{"formula": "Mn", "sg": "P4_132", "case": "dilute-limit Au incorporation", "xc": "ML-r2SCAN", "solution energy relative to the elemental solute [eV]": -0.27}
{"formula": "Sn5Te4Se", "sg": "R-3m", "case": "(10-17) surface", "xc": "ML-r2SCAN+D4", "work function Φ [eV]": 4.08}